Surrogate-model predictions for materials that may not exist

## non-crystalline 45.4WO3-28.1ZnO-18.4SnO2-8.1B2O3 (mol%)
ML-r²SCAN+rVV10 results
remark: a learned potential made the glass
mean bond distance: 1.878 Å

## La2PdPt3Sn4 (space group P-4m2)
ML-DFT-r2SCAN results
interband imaginary permittivity ε″ at 3 eV: 8.8

## C6H4F2O (difluorophenol) (space group P2_12_12_1)
ML-r²SCAN+rVV10 results
Debye temperature from the first moment of the phonon density of states: 1917 K

## Au12Si3In (space group P4/mmm)
ML-DFT-r2SCAN results
abs. cross section per particle volume (small sphere in water, 400–700 nm): 17.7 μm²/μm³